Estimates for ideal, clean interfaces

When Cmcm V2B3(010) on Pm-3n V3Ge(100) is calculated with estimated r2SCAN+rVV10, the work of separation is 4.96 J/m².